The ML-estimated index of refraction associated with HgC₂S₂ is 2.35.